Compound	Symmetry	Functional	Result
HoHf2F11	Ama2	ML-r2SCAN, of the electrons alone, at long wavelengths	refractive index 1.517
NbV3O4(PO4)4	I4	ML-r2SCAN+U	volume 12.6 Å³ per atom